| Crystal | Space group | Case | Theory | Remark | Result |
|---|---|---|---|---|---|
| CaFeAsO4 | Pnma | - | ML-r2SCAN+U | - | log moment slope with log volume 0.1 |
| PtCuAu | I4mm | - | ML-r2SCAN meta-GGA | - | interband ε2 (3 eV) 10 |
| CoInO$_{5}$Sr$_{2}$ | P2$_{1}$ | - | ML-r2SCAN+U | - | largest spin moment within a sphere 2.8 μB |
| AlRh$_{2}$Y | P6$_{3}$/mmc | - | ML-r2SCAN meta-GGA | - | interband ε2 (3 eV) 12 |
| K2BaSiTe4 | R3 | - | ML-r2SCAN+rVV10 shifted to the HSE06 gap | - | refractive index at 589 nm (along c) 2.5 |
| Bi$_{3}$Ir$_{2}$Sn$_{10}$Sr$_{2}$Y$_{3}$ | P-4m2 | - | ML-r2SCAN+rVV10 | - | unscreened plasma energy of free electrons 3.4 eV |
| C6H5CuOSe | P212121 | - | ML-r2SCAN+rVV10 shifted to the HSE06 gap | - | efficiency of an ideal solar cell 0.5 μm thick by direct absorption 11 % |
| Ho4GeGa12 | #229 | - | ML-r2SCAN meta-GGA | - | bulk over shear modulus 2.4 |
| C$_{15}$H$_{13}$Cl$_{4}$N$_{3}$Zn | Imm2 | - | ML-HSE06 hybrid DFT | - | predicted least direct gap 3.4 eV |
| Cu$_{4}$InP$_{3}$Y$_{2}$ | P3 | - | ML-r2SCAN meta-GGA | - | reflectance (633 nm) 46 % |
| Ca3P14 | P21/c | - | ML-r2SCAN meta-GGA | - | electron Frohlich coupling 1.6 |
| MgP$_{2}$ | P6$_{1}$ | germanium atom occupying a phosphorus lattice site | ML-DD-RSH-CAM | further charges may be stable | transition level below conduction band (0/-1) 1.0 eV |
| junction between Cd$_{x}$Mg$_{1-x}$Te (x = 0.6875) and CdSe$_{1-x}$Te$_{x}$ (x = 0.875) on CdSe$_{0.5}$Te$_{0.5}$(110) | - | - | ML-HSE06 + spin-orbit coupling | - | predicted first layer's gap 1.7 eV |
| Br$_{4}$Zr | P2/c | - | ML-r2SCAN+rVV10 | - | widest phonon gap 42 cm-1 |
| tetragonal HfO$_{2}$ (100)/Ga$_{2}$AsP (100) [zincblende (110)] | - | - | ML-r2SCAN+rVV10 with HSE06 band edges | - | conduction offset (film less substrate) 0.9 eV |
| TmB3S6 | Ibam | - | ML-r2SCAN meta-GGA | 4f moments left out | net moment 0.00 μB per atom |